Estimated by a model fitted to DFT

[ML-estimated r2SCAN+rVV10] orthorhombic Ru₅Si₃(010)/trigonal Ni₂In₃(011̄1) junction: work of separation (WoS) = 2.94 J/m²
[ML-estimated r2SCAN+rVV10] rutile-type iridium oxide (110)/orthorhombic CaTi₂O₄(001) junction: work of separation (WoS) = 2.65 J/m²
[ML-estimated r2SCAN+rVV10] palladium(001)/boron oxide (011̄1) (remark: this method failed a lab check: a work of adhesion's change between two substrates): interfacial cleavage energy = 0.5 J/m²
[ML-estimated r2SCAN+rVV10] orthorhombic palladium monogermanide (011)/bcc chromium(100) junction: work of separation (WoS) = 2.64 J/m²
[ML-estimated r2SCAN+rVV10] rhombohedral RbLaO₂(101̄4)/cubic zirconia(110) junction: work of separation (WoS) = 1.59 J/m²
[ML-estimated r2SCAN+rVV10] cubic FeNi₃(100)/tetragonal Si₃Ge(110) [diamond structure (100)] junction (remark: this method failed a lab check: work of separation): work of separation (WoS) = 4 J/m²
[ML-estimated r2SCAN+rVV10] I4/m Nb4N5(100) on Pm-3m LuPd(100): work of separation (WoS) = 3.62 J/m²
[ML-estimated r2SCAN+rVV10] trigonal discandium carbide (0001)/cubic SrHg(111) junction: work of separation (WoS) = 1.94 J/m²
[ML-estimated r2SCAN+rVV10] P63/mmc Pt2Si3(0001) on P4/nmm LaOF(101) (remark: this method failed a lab check: work of separation): work of separation (WoS) = 1.52 J/m²
[ML-estimated r2SCAN+rVV10] monoclinic Nb₆C₅(111̄)/cubic vanadium nitride (100) junction: work of separation (WoS) = 2.5 J/m²
[ML-estimated r2SCAN+rVV10] orthorhombic Nb₃B₄(001)/tetragonal copper gallium sulfide (101) junction (remark: this method failed a lab check: work of separation): work of separation (WoS) = 2.38 J/m²
[ML-estimated r2SCAN+rVV10] monoclinic Nb₂Se(100)/tetragonal InGaP₂(100) [zincblende (110)] junction (remark: this method failed a lab check: work of separation): work of separation (WoS) = 1.26 J/m²
[ML-estimated r2SCAN+rVV10] orthorhombic palladium monogermanide (011)/cubic rubidium iodide (100) junction (remark: this method failed a lab check: work of separation): work of separation (WoS) = 0.35 J/m²
[ML-estimated r2SCAN+rVV10] body-centered cubic molybdenum(110)/tetragonal Nb₅Ge₃(211) junction: work of separation (WoS) = 4.36 J/m²
[ML-estimated r2SCAN+rVV10] A15 Nb₃Te(100)/tetragonal SrTiN₂(001) junction (remark: this method failed a lab check: work of separation): work of separation (WoS) = 1.8 J/m²
[ML-estimated r2SCAN+rVV10] Pu2C3-type yttrium sesquicarbide (110)/cubic trimolybdenum silicide (110) junction: work of separation (WoS) = 3.85 J/m²
[ML-estimated r2SCAN+rVV10] hexagonal Nb₄AlC₃(0001)/orthorhombic bismuth indate (100) junction (remark: this method failed a lab check: work of separation): work of separation (WoS) = 3.3 J/m²
[ML-estimated r2SCAN+rVV10] hexagonal lanthanum(0001)/cubic zinc sulfide (110) junction (remark: this method failed a lab check: work of separation): work of separation (WoS) = 1.7 J/m²
[ML-estimated r2SCAN+rVV10] iron(110)/Si-terminated cobalt monosilicide (111) (remark: this method has passed no lab check, and failed one on pairs that react): interfacial cleavage energy = 3.66 J/m²
[ML-estimated r2SCAN+rVV10] cubic SrTl(110)/orthorhombic SrN₆(001) junction (remark: this method failed a lab check: work of separation): work of separation (WoS) = 0.78 J/m²
[ML-estimated r2SCAN+rVV10] CsCl-type ErMg(100)/cubic xenon(111) junction (remark: this method failed a lab check: work of separation): work of separation (WoS) = 0.54 J/m²
[ML-estimated r2SCAN+rVV10] tetragonal tungsten disilicide (101)/rhombohedral sodium yttrium sulfide (0001) junction (remark: this method failed a lab check: work of separation): work of separation (WoS) = 0.44 J/m²
[ML-estimated r2SCAN+rVV10] strontium(111)/molybdenum dioxide (010) (remark: this method has passed no lab check, and failed one on pairs that react): interfacial cleavage energy = 2.48 J/m²
[ML-estimated r2SCAN+rVV10] P-6m2 MoP(10-11) on R-3m Ti5Al2C3(0001): work of separation (WoS) = 4.54 J/m²
[ML-estimated r2SCAN+rVV10] inverse perovskite Ti₃AlN(110)/skutterudite iridium triarsenide (110) junction (remark: this method failed a lab check: work of separation): work of separation (WoS) = 4.45 J/m²
[ML-estimated r2SCAN+rVV10] orthorhombic chrome carbide (001)/tetragonal cadmium silicon arsenide (110) junction (remark: this method failed a lab check: work of separation): work of separation (WoS) = 2.66 J/m²
[ML-estimated r2SCAN+rVV10] B2 SmRh(100)/Cu3Au-type VIr₃(100) junction: work of separation (WoS) = 5.14 J/m²
[ML-estimated r2SCAN+rVV10] cubic ScPt(110)/hexagonal yttrium diboride (112̄0) junction: work of separation (WoS) = 2.59 J/m²
[ML-estimated r2SCAN+rVV10] CsCl-type HoRh(110)/orthorhombic disilicon dinitride oxide (100) junction (remark: this method failed a lab check: work of separation): work of separation (WoS) = 3.43 J/m²
[ML-estimated r2SCAN+rVV10] P63/mmc MoS2(0001) on Pnna SnWO4(010): work of separation (WoS) = 0.2 J/m²
[ML-estimated r2SCAN+rVV10] orthorhombic Pd₂B(010)/orthorhombic SrSn(010) junction: work of separation (WoS) = 2.12 J/m²
[ML-estimated r2SCAN+rVV10] Ir(111) on TaN(110) (rock salt structure) (remark: this method has passed no lab check, and failed one on pairs that react): interfacial cleavage energy = 4.54 J/m²